Surrogate-model predictions for real and hypothetical materials.

With ML-r2SCAN with HSE06 band edges, we obtain for F_O in H2N4OSi4 [Cmc21] (optimal growth conditions for forming the defect) (remark: further charges may be stable) a formation energy with Fermi level in mid gap of 1.67 eV.

Calculations on vanadium substituting for Sr in SrBi2O4 (strontium bismuth oxide) [C2/m] (optimal growth conditions for forming the defect) with ML-r2SCAN+rVV10 with HSE06 band edges (remark: further charges may be stable) yield a formation energy with Fermi level in mid gap of 0.96 eV.

Calculations on Ni vacancy in ZnSi2NiSe6 [R-3] with an ML model of the study of a defect (r2SCAN, against HSE06's band edges, with one trapped carrier's self-interaction removed) (remark: further charges may be stable) yield a defect's formation energy in mid-gap, under the growth that favours it of 0.90 eV.

Calculations on V_Cr in Cr6O12Te [R-3] (optimal growth conditions for forming the defect) with ML-r2SCAN with HSE06 band edges (remark: further charges may be stable) yield a formation energy with Fermi level in mid gap of 3.15 eV.

With an ML model of the study of a defect (r2SCAN+rVV10, against HSE06's band edges), we obtain for interstitial H in AgHgInSe3 [Cm] (remark: further charges may be stable) a defect's formation energy in mid-gap, under the growth that favours it of 0.93 eV.

Calculations on O_Se in BiInSe3 (bismuth indium selenide) [R3m] (optimal growth conditions for forming the defect) with ML-r2SCAN+rVV10 with HSE06 band edges (remark: further charges may be stable) yield a formation energy with Fermi level in mid gap of 0.82 eV.

With an ML model of the study of a defect (r2SCAN+rVV10, against HSE06's band edges), we obtain for Pt_i in O2PbS [C2/m] (remark: further charges may be stable) a defect's formation energy in mid-gap, under the growth that favours it of 2.53 eV.

With ML-r2SCAN+rVV10 with HSE06 band edges, we obtain for Zn vacancy in CaZn2Sb2 [P-3m1] (in the growth that favours it most) (remark: further charges may be stable) a formation energy with Fermi level in mid gap of 0.12 eV.

Calculations on N_S in CaIn2S4 (calcium indium sulfide) [Cccm] (optimal growth conditions for forming the defect) with ML-r2SCAN with HSE06 band edges (remark: further charges may be stable) yield a formation energy with Fermi level in mid gap of 2.95 eV.

With ML-r2SCAN with HSE06 band edges, we obtain for F_S in ordered MgSe0.8S0.2 [Immm] (optimal growth conditions for forming the defect) (remark: further charges may be stable) a formation energy with Fermi level in mid gap of 0.30 eV.

Calculations on C on P's site in CaIr2P2 [P3221] (in the growth that favours it most) with ML-r2SCAN with HSE06 band edges (remark: further charges may be stable) yield a formation energy with Fermi level in mid gap of 1.89 eV.

With an ML model of the study of a defect (r2SCAN, against HSE06's band edges), we obtain for Gd_Na in BaLiMgNaP2 [Pmc21] (remark: further charges may be stable) a defect's formation energy in mid-gap, under the growth that favours it of -0.04 eV.

With ML-r2SCAN with HSE06 band edges, we obtain for As_Si in Zn2SiO4 (zinc silicate) [I-42d] (optimal growth conditions for forming the defect) (remark: further charges may be stable) a formation energy with Fermi level in mid gap of -0.03 eV.

With ML-r2SCAN with HSE06 band edges, we obtain for Cu_Cd in CdCu2S4Si [Pc] (optimal growth conditions for forming the defect) (remark: further charges may be stable) a formation energy with Fermi level in mid gap of -0.25 eV.

With ML-r2SCAN with HSE06 band edges, we obtain for Ga_Te in GaLaO6Te [P312] (optimal growth conditions for forming the defect) (remark: further charges may be stable) a formation energy with Fermi level in mid gap of 3.31 eV.

Calculations on Sn_Li in Li2BeSnSe4 (lithium beryllium tin selenide) [I-4] (optimal growth conditions for forming the defect) with ML-r2SCAN with HSE06 band edges (remark: further charges may be stable) yield a formation energy with Fermi level in mid gap of 1.29 eV.